Estimates for ideal, clean interfaces

crystal, method, remark, result
orthorhombic YF₃ (101) grown on rhombohedral InSe (0001), ML-predicted r2SCAN+rVV10, -, interface separation energy 0.29 J/m²
hexagonal Pt₂Ge (101̄0) grown on cubic PdGa (110), ML-predicted r2SCAN+rVV10, -, interface separation energy 3.11 J/m²
Pm-3m PrHg(100) on R3m BaTiO3(11-20), ML-predicted r2SCAN+rVV10, this method failed a lab check: work of separation, interface separation energy 1.78 J/m²
Pm-3m LaZn(111) on I4/mmm Pt2Si(101), ML-predicted r2SCAN+rVV10, -, interface separation energy 2.91 J/m²
cubic Ir (111) grown on hexagonal Sc₅Ge₃ (101̄1), ML-predicted r2SCAN+rVV10, -, interface separation energy 3.98 J/m²
Pnma BiF3(100) on Fm-3m SrO(100), ML-predicted r2SCAN+rVV10, -, interface separation energy 0.86 J/m²
trigonal boria-structured B₂O₃ (011̄1) with a RuAl (110) overlayer, ML-predicted r2SCAN+rVV10, this method failed a lab check: a work of adhesion's change between two substrates, work of interfacial separation per unit area 0.61 J/m²
Pnnm CaBr2(010) on Pm-3m Na3OCl(100), ML-predicted r2SCAN+rVV10, -, interface separation energy 0.96 J/m²